Approximate values: calculated results with some random noise added.

If approximate DFT (r2SCAN) is used for oxygen-vacancy-assisted migration of oxygen-site sulfur in monoclinic O2Zr (P21/c, No. 14, q=0) (remark: In HSE06, in the smaller cell, the end of a hop relaxed to below the form that HSE06's barrier counts from, so that barrier may be too low by about 0.1 eV), the resulting upper bound on the migration barrier (within the (1 0 0) plane) is 2.47 eV.
For migration of the indium interstitial in β-Ga2O3 (C2/m, No. 12, q=+3) (remark: In r2SCAN a form with the displaced host atom further from the guest, or the host further rearranged, lies up to 0.2 eV below the lowest compact form), the approximate DFT (r2SCAN) upper bound on the migration barrier (in all three dimensions) is 1.49 eV.
In the approximate DFT (r2SCAN) description of migration of the arsenic interstitial in gallium nitride (GaN) (q=-1) (remark: In r2SCAN a form with the displaced host atom further from the guest, or the host further rearranged, lies up to 0.3 eV below the lowest compact form), the upper bound on the migration barrier (in all three dimensions) is 2.5 eV.
The table lists the approximate DFT (r2SCAN) upper bound on the migration barrier (in all three dimensions) for C migration by the interstitial mechanism in Ga2O3 (C2/m, β-phase, charge +4) as about 1.89 eV.
With the approximate DFT (r2SCAN) functional, the upper bound on the migration barrier (in all three dimensions) for migration of the tungsten interstitial in rutile GeO2 (P42/mnm, No. 136, q=+6) (remark: r2SCAN's barrier changed by -0.87 eV from the smaller supercell to the larger, so it may not be converged in the cell's size; In r2SCAN a form with the displaced host atom further from the guest, or the host further rearranged, lies up to 0.9 eV below the lowest compact form) works out to about 2.04 eV.
As for nitrogen-vacancy-assisted migration of nitrogen-site oxygen in WC-type NTa (P-6m2, No. 187), the upper bound on the migration barrier (in all three dimensions) with approximate DFT (r2SCAN) comes out at about 6.1 eV.
When hafnium-vacancy-assisted migration of hafnium-site zirconium in monoclinic HfO2 (P21/c, No. 14, q=-4) is treated with approximate DFT (r2SCAN), the upper bound on the migration barrier (within the (1 0 0) plane) is about 3.36 eV.
